Surrogate-model predictions for materials that may not exist (not simulated directly):

With an ML model of a dielectric-dependent hybrid + spin-orbit coupling, we obtain for the interface of SrTiO3 with PbZrxHf1−xO3 (x = 0.75) on SrTiO3(001) (remark: this method failed a lab check) an electron barrier from the first layer into the second of 0.21 eV.